# Surrogate-model predictions for materials that may not exist

LaAlO3/BaxCa1−xHfO3 (x = 0.5) heterostructure, strained to Ca0.5Pb0.5SnO3 (001)
functional: an ML model of a dielectric-dependent hybrid + SOC
remark: this method failed a lab check
VBO (LaAlO3 relative to Ba0.5Ca0.5HfO3): 0.61 eV

C3Ga2O9 (R3m)
functional: ML-r2SCAN
static dielectric constant κ: 6.6

Mo3TlP5 (P63/mmc)
functional: ML-r2SCAN
ΔE_f: -0.44 eV/atom

CaGe4Se5 (010) surface (P1)
functional: ML-r2SCAN+rVV10
VBM depth below vacuum: 4.89 eV